Ca2 Cu1 O6 Te1 in P2$_{1}$/c, no. 14 by ML-hybrid DFT (HSE06) → predicted band gap 3.53 eV
a-Sn–In–Zn–Si–O (16.8 at.% Sn, 10.1 at.% In, 6.7 at.% Zn, 3.7 at.% Si and 62.8 at.% O) by ML-DFT (r2SCAN) (remark: a learned potential made the glass) → static dielectric constant 14.0
B1 La1 O3 in P2$_{1}$/m, no. 11 by ML-DFT (r2SCAN) → hole mass 1.66 m_e
Si1 Ta4 Zn1 in P4/mcc, no. 124 by ML-DFT (r2SCAN) → shear modulus 130 GPa
Ge1 O3 Si1 in P2$_{1}$/c, no. 14, germanium diffusing interstitially, ion charge: 2, path: the easiest by ML-HSE06 on a learned potential's paths → migration barrier 0.66 eV
ZnRuSbO6 in P-1, (011) surface, from the bulk band edges by ML-DFT (r2SCAN) → ionization potential 7.19 eV
Au6 F18 Mn5 O24 V3 in P2$_{1}$/c, no. 14 by ML-r²SCAN+U (remark: without LO-TO splitting) → highest zone-center phonon 1052 cm-1
Zn(0001) on KTaO3(110) (cubic perovskite structure) by ML-r²SCAN+rVV10 with HSE06 band edges → electron barrier -0.46 eV
Am3 Br7 Mo1 in P2$_{1}$2$_{1}$2$_{1}$, no. 19, (Am_Mo + Mo_Am) defect complex, charge: 0 by ML-r²SCAN+U → energy to exchange two nearby atoms 1.55 eV
Co/AlN(10$\bar{1}$0) by ML-DFT (r2SCAN) → interface energy 3.41 J/m²
Ca3MoO6 in P4/nmm by ML-r²SCAN+U → predicted band gap 2.23 eV
a-Y–Ta–O (18.6 at.% Y, 15.3 at.% Ta and 66.1 at.% O) by ML-DFT (r2SCAN) (remark: a learned potential made the glass) → static dielectric constant 19.5
PbBeSnO4 in Cm by ML-DFT (r2SCAN) → hole mass 1.32 m_e
O16 Sr7 Ti2 Zr3 in Pnma, no. 62 by ML-hybrid DFT (HSE06) → predicted band gap 1.27 eV
a-GeSbTeSe (atomic ratio Ge:Sb:Te:Se = 14:11:11:64) by ML-r²SCAN+rVV10 (remark: a learned potential made the glass) → Young's modulus 15.7 GPa
B1 Ga1 O3 in P6$_{3}$22, no. 182, (0001) face by ML-DFT (r2SCAN) → ionization potential 7.05 eV